Machine-learning estimates for materials that may not exist (not simulated directly).

[ML-r²SCAN] MgPt4P6 [C2/c], (20-1) surface: surface energy = 1.43 J/m²
[ML-r2SCAN+rVV10] tetragonal GeO2(110) grown on cubic CuI(100) (remark: this method failed a lab check): work of separation = 0.51 J/m²
[ML-r²SCAN] Ca9Co3O2 [P-3m1]: bulk modulus = 39.9 GPa
[an ML model of a dielectric-dependent hybrid + SOC] β-Al1.25In0.5Ga0.25O3/β-(AlxSc1−x)2O3 (x = 0.25), coherently strained to (001)-oriented β-Al0.5Ga1.5O3 (remark: this method failed a lab check): hole barrier from the first layer into the second = -0.02 eV
[ML-r2SCAN+rVV10] amorphous Si28Se46S26 (remark: a learned potential made the glass): formation energy = -0.42 eV/atom
[ML-r2SCAN+rVV10] Ru(0001) grown on Bi2Te3(0001) (remark: this method failed a lab check): work of separation = 1.72 J/m²
[ML-r²SCAN] Sr3Hf3Zn2Pt24 [P2/m]: plasma frequency = 3.20 eV
[ML-r2SCAN+rVV10] Bi(0001)/La-terminated La2SiO5(010) (remark: this method failed a lab check): work of separation = 0.37 J/m²
[an ML model of the study of adsorption in HSE06 (starting from r2SCAN's structures)] Mg2BeTa6O11 [Fmmm], (011) surface: adsorption energy of NH3 by HSE06 = -1.41 eV
[ML-r2SCAN with HSE06 band edges] Al7BN8 [Cm], Mg substitutional on Al (MgAl), in the growth environment that most promotes this defect (remark: further charges may be stable): formation energy with Fermi level in mid gap = 0.51 eV
[ML-r2SCAN+U] CaWSiO5 [C2/c], neutral Si vacancy, Si-rich: formation energy = 5.02 eV
[ML-r2SCAN+rVV10] amorphous Ta0.62Si0.23Na0.15O2.085 (remark: a learned potential made the glass): density = 5.91 g/cm³
[ML-r2SCAN+rVV10] Rb2Pd3SnSe6(0001) surface [R-3m]: ionization energy = 3.33 eV
[an ML model of a learned potential] amorphous Ge0.1Sb0.09Te0.42S0.39: density = 4.45 g/cm³
[ML-r2SCAN+rVV10 with HSE06 band edges] monolayer PtS2 on RuO2(110) (remark: this method failed a lab check): electron barrier = 1.32 eV
[ML-r²SCAN] Nb2TaN2(11-1) surface [C2/c]: surface energy = 2.46 J/m²
[an ML model of a dielectric-dependent hybrid + SOC] β-Ga2O3/β-(AlxGa1−x)2O3 (x = 0.75), coherently strained to (001)-oriented β-Ga2O3 (remark: this method failed a lab check): hole barrier from the first layer into the second = 0.28 eV
[ML-HSE06 + SOC] GaAs1−xPx (x = 0.3125)/Si1−xGex (x = 0.53125), coherently strained to (001)-oriented Al0.1875Ga0.8125P (remark: this method failed a lab check): electron barrier from the first layer into the second = -0.37 eV
[ML-r²SCAN] TiSi3HN5 [Pna2_1], neutral N monovacancy (VN), N-rich regime: formation energy = 4.18 eV
[ML-r²SCAN] Na3Sr2Yb3Zn2Ga12H56 [C2/c] (remark: without LO-TO splitting): highest zone-center phonon = 2102 cm⁻¹
[ML-r²SCAN] Mn9Te2SF15 [P-31m]: bulk modulus = 70 GPa
[ML-r2SCAN+rVV10] PdTe2/ML α-In2Se3 (octahedral In down): unrelaxed work of separation = 0.33 J/m²
[ML-r²SCAN] amorphous Fe83Hf13C4 (remark: a learned potential made the glass): density = 9.01 g/cm³
[ML-r²SCAN] SrSb4O11 [P6_322]: static dielectric constant = 10.3
[ML-r²SCAN] TlInF4 [C2/c]: static dielectric constant = 15.1
[ML-r²SCAN] Ir [Fm-3m], dilute Ge impurity: heat of solution from its element = 0.46 eV
[ML-GGA-PBEsol] MgAu [P4/nmm], (110) surface: surface energy = 0.88 J/m²
[ML-r2SCAN+rVV10] Cr(110)/LaOCl(001) (remark: this method failed a lab check): work of separation = 0.74 J/m²
[ML-r2SCAN+rVV10] amorphous Ag0.26As0.21Se0.53 (remark: a learned potential made the glass): Young's modulus = 27.9 GPa
[ML-r²SCAN] Cr3Pt [Pm-3n]: plasma frequency = 2.20 eV
[an ML model of an optimally tuned hybrid with spin-orbit coupling] RaSbO2At [P31m]: predicted band gap = 3.62 eV
[ML-HSE06 + SOC] Si0.03125Ge0.96875/In0.25Al0.75P0.5Sb0.5 on InP(001) (remark: this method failed a lab check): electron barrier from the first layer into the second = 0.52 eV